ML estimates for materials that may not exist.

1. monoclinic Ca$_4$RuS$_6$ (calcium ruthenium sulfide) (space group P2/m), (30$\bar{1}$)-oriented surface: ML-RPBE adsorption energy of atomic hydrogen at the GGA-RPBE level -0.23 eV
2. orthorhombic B$_4$As$_3$PO$_{12}$ (space group I2$_1$2$_1$2$_1$), pair of As_B and B_As antisite defects, charge: 0: ML-r2SCAN formation energy of a close antisite pair 2.79 eV
3. trigonal Ga$_2$Ge$_2$Mo$_7$OsS$_{23}$ (space group P3): ML-r2SCAN+rVV10 predicted band gap E$_g$ 0.62 eV
4. diamond (100)/ScSi interface: ML-r2SCAN interfacial energy γ 3.27 J/m^2
5. AgBe2InTe4 (space group I-42m), (102) surface: ML-r2SCAN+rVV10 surface energy γ 0.45 J/m^2
6. amorphous Hf69Fe31 oxynitride with 9% N: ML-r2SCAN (remark: a learned potential made the glass) static dielectric constant 19.4
7. amorphous Sb24Sn15Te61: ML-r2SCAN+rVV10 (remark: a learned potential made the glass) gravimetric density 5.96 g/cm^3
8. Zn (0001)/MgTiO$_3$ (10$\bar{1}$4) (ilmenite type): ML-r2SCAN+rVV10 with HSE06 band edges Schottky barrier Φ$_n$ 0.90 eV